{"compound": "crystalline Re3W–a-HfO2 interface", "method": "ML-r²SCAN", "remark": "a learned potential made the glass; this method failed a lab check", "effective work function [eV]": 4.26}
{"compound": "crystalline rhenium–a-HfSiO4 interface", "method": "ML-r²SCAN", "remark": "a learned potential made the glass; this method failed a lab check", "effective work function [eV]": 4.65}
{"compound": "Os3Sn on amorphous SiO2", "method": "ML-r²SCAN", "remark": "a learned potential made the glass; this method failed a lab check", "effective work function [eV]": 4.43}
{"compound": "Au3Hf–a-Al2O3 interface, with 2 O/nm² at the interface", "method": "ML-r²SCAN", "remark": "a learned potential made the glass; this method failed a lab check", "effective work function [eV]": 4.57}
{"compound": "crystalline Ru3W–a-Al2O3 interface, with 7 O/nm² at the interface", "method": "ML-r²SCAN", "remark": "a learned potential made the glass; this method failed a lab check", "effective work function [eV]": 5.59}
{"compound": "crystalline Y3HfN4–a-HfO2 interface, with 7 O/nm² at the interface", "method": "ML-r²SCAN", "remark": "a learned potential made the glass; this method failed a lab check", "effective work function [eV]": 3.63}
{"compound": "Re3Sr–a-ZrO2 interface", "method": "ML-r²SCAN", "remark": "a learned potential made the glass; this method failed a lab check", "effective work function [eV]": 3.52}
{"compound": "Al3Au–a-ZrO2 interface", "method": "ML-r²SCAN", "remark": "a learned potential made the glass; this method failed a lab check", "effective work function [eV]": 3.62}